Surrogate-model predictions

Task: estimate the ML-estimated r2SCAN+rVV10 result for a Sb₂Te(0001)/Cs(111) junction.
Answer: interface separation energy 0.69 J/m²

Task: estimate the ML-estimated r2SCAN+rVV10 result for ZnF₂(100) (rutile type) with a Co(0001) overlayer (remark: this method has passed no lab check, and failed one on pairs that react).
Answer: work of interfacial separation per unit area 0.62 J/m²

Task: estimate the ML-estimated r2SCAN+rVV10 result for a La₂O₂Te(101)/Tb₂O₂Te(101) junction.
Answer: interface separation energy 1.91 J/m²

Q: What does ML-estimated r2SCAN+rVV10 give for Sc(0001) on Ta-ended Ta2AlC(0001) (211 MAX structure) (remark: this method has passed no lab check, and failed one on pairs that react)?
A: The work of interfacial separation per unit area is 3.75 J/m².

Task: estimate the ML-estimated r2SCAN+rVV10 result for a Sc₅Si₃(0001)/Zr₃AlN(001) junction.
Answer: interface separation energy 2.68 J/m²

Task: estimate the ML-estimated r2SCAN+rVV10 result for a Ni₃Si(111)/Ta₂Ni(110) junction.
Answer: interface separation energy 5.4 J/m²

Task: estimate the ML-estimated r2SCAN+rVV10 result for an YGa₂(0001)/KNdTe₂(0001) junction (remark: this method failed a lab check: work of separation).
Answer: interface separation energy 0.49 J/m²

Task: estimate the ML-estimated r2SCAN+rVV10 result for an Ir₃Si(001)/HfO₂(010) [Pbca] junction (remark: this method failed a lab check: work of separation).
Answer: interface separation energy 2.6 J/m²

Q: What does ML-estimated r2SCAN+rVV10 give for a Nb₃Sn(110)/NiSb(101̄0) junction?
A: The interface separation energy is 3.56 J/m².

Q: What does ML-estimated r2SCAN+rVV10 give for Pm-3m SrHg(111) on I4/mcm TiSb2(110)?
A: The interface separation energy is 1.72 J/m².

Task: estimate the ML-estimated r2SCAN+rVV10 result for a Ti₅Si₃(0001)/Th₃N₄(0001) junction (remark: this method failed a lab check: work of separation).
Answer: interface separation energy 2.15 J/m²

Q: What does ML-estimated r2SCAN+rVV10 give for a ScRh₃(110)/BiAlO₃(112̄0) junction (remark: this method failed a lab check: work of separation)?
A: The interface separation energy is 3.13 J/m².